Estimates from a network trained on simulations (not first-principles results)

We ran ML-r2SCAN on Zr2MoGa (P4/mmm) and found that its shear modulus is 51 GPa.